Estimated by a model fitted to DFT

- hexagonal terbium(0001)/B2 NdCd(111) interface: estimated r2SCAN+rVV10 ideal work of separation (W_sep) 2.34 J/m2
- cubic cobalt disilicide (110)/monoclinic aluminum niobate (110) interface: estimated r2SCAN+rVV10 (remark: this method failed a lab check: work of separation) ideal work of separation (W_sep) 1.32 J/m2
- hexagonal Hf₅Ge₃(10-10)/tetragonal Ga₂AsP(112) [zincblende (110)] interface: estimated r2SCAN+rVV10 (remark: this method failed a lab check: work of separation) ideal work of separation (W_sep) 2.6 J/m2
- Ibam V6Si5(110) on Fm-3m Cu(110): estimated r2SCAN+rVV10 ideal work of separation (W_sep) 3.22 J/m2
- cubic yttrium antimonide (100)/rhombohedral Ca₂AsI(10-14) interface: estimated r2SCAN+rVV10 (remark: this method failed a lab check: work of separation) ideal work of separation (W_sep) 1.09 J/m2
- P21/m PbTi3O7(101) on Fm-3m PbSe(111): estimated r2SCAN+rVV10 ideal work of separation (W_sep) 0.4 J/m2
- hexagonal zirconium(10-11)/orthorhombic platinum silicide (100) interface: estimated r2SCAN+rVV10 ideal work of separation (W_sep) 4.23 J/m2
- cubic TbHg(111)/hexagonal gallium(II) sulfide (0001) interface: estimated r2SCAN+rVV10 (remark: this method failed a lab check: work of separation) ideal work of separation (W_sep) 1.35 J/m2
- tetragonal tin dioxide (100)/titanium dioxide (101) (P4₂/mnm) interface: estimated r2SCAN+rVV10 ideal work of separation (W_sep) 2.11 J/m2
- hexagonal dysprosium(10-10)/hexagonal yttrium disilicide (10-10) interface: estimated r2SCAN+rVV10 ideal work of separation (W_sep) 2.59 J/m2
- hexagonal ruthenium(10-10)/orthorhombic copper diselenide (010) interface: estimated r2SCAN+rVV10 ideal work of separation (W_sep) 2.68 J/m2
- cubic tetrairon nitride (110)/cubic ScAuSn(110) interface: estimated r2SCAN+rVV10 (remark: this method failed a lab check: work of separation) ideal work of separation (W_sep) 2.62 J/m2
- Pbcn W2C(010) on Pm-3m PdCu3(110): estimated r2SCAN+rVV10 ideal work of separation (W_sep) 3.78 J/m2
- CrSi2-type tantalum digermanide (0001)/D0a Cu₃Al(100) interface: estimated r2SCAN+rVV10 ideal work of separation (W_sep) 2.89 J/m2
- tetragonal iron(II) fluoride (101)/high-temperature barium metasilicate (001) interface: estimated r2SCAN+rVV10 ideal work of separation (W_sep) 1.01 J/m2
- P4mm BaTiO3(100) on I41/amd BaCu2O2(001): estimated r2SCAN+rVV10 ideal work of separation (W_sep) 2.57 J/m2
- tetragonal ditantalum boride (101)/tetragonal tungsten monoboride (001) interface: estimated r2SCAN+rVV10 ideal work of separation (W_sep) 4.91 J/m2
- cubic YPt₃(100)/β-Li₃Sb(100) interface: estimated r2SCAN+rVV10 (remark: this method failed a lab check: work of separation) ideal work of separation (W_sep) 2.76 J/m2
- triclinic Fe₃Al₂Si₃(001)/B1 cadmium oxide (100) interface: estimated r2SCAN+rVV10 ideal work of separation (W_sep) 2.09 J/m2
- orthorhombic Cu₂SnTe₃(101)/B2 LiTl(111) interface: estimated r2SCAN+rVV10 ideal work of separation (W_sep) 1.01 J/m2
- hexagonal carbon(0001)/hexagonal cobalt(0001) interface: estimated r2SCAN+rVV10 ideal work of separation (W_sep) 0.83 J/m2
- tantalum nitride (11-20) (P-6m2)/hexagonal YCu₅(0001) interface: estimated r2SCAN+rVV10 ideal work of separation (W_sep) 3.4 J/m2
- Fd-3m HfW2(100) on P4/nmm LiOH(001): estimated r2SCAN+rVV10 (remark: this method failed a lab check: work of separation) ideal work of separation (W_sep) 1.21 J/m2
- Fm-3m Rh2P(111) on I41/amd ZrSiO4(100): estimated r2SCAN+rVV10 (remark: this method failed a lab check: work of separation) ideal work of separation (W_sep) 0.78 J/m2
- P42/mnm MoO2(101) on R-3 ZnSnF6(01-12): estimated r2SCAN+rVV10 (remark: this method failed a lab check: work of separation) ideal work of separation (W_sep) 1.16 J/m2
- Mg(0001) on Ta2O5(111) (B-type pentoxide structure): estimated r2SCAN+rVV10 (remark: this method failed a lab check: a work of adhesion's change between two substrates) separation work 1.08 J/m2
- cubic MgAu(110)/ζ-Fe2N-type divanadium carbide (010) interface: estimated r2SCAN+rVV10 ideal work of separation (W_sep) 2.68 J/m2
- P63/mmc Hf(0001) on I4/mmm WSi2(101): estimated r2SCAN+rVV10 ideal work of separation (W_sep) 4.42 J/m2
- Fm-3m SrTe(100) on Fm-3m HgF2(111): estimated r2SCAN+rVV10 ideal work of separation (W_sep) 1.38 J/m2
- orthorhombic indium(I) iodide (010)/rhombohedral aluminum fluoride (01-12) interface: estimated r2SCAN+rVV10 ideal work of separation (W_sep) 0.2 J/m2
- orthorhombic FeAl₆(100)/tetragonal lead titanate (100) interface: estimated r2SCAN+rVV10 (remark: this method failed a lab check: work of separation) ideal work of separation (W_sep) 1.56 J/m2
- gallium(010)/Y-terminated yttrium diboride (0001) (aluminium diboride structure): estimated r2SCAN+rVV10 (remark: this method has passed no lab check, and failed one on pairs that react) separation work 2.59 J/m2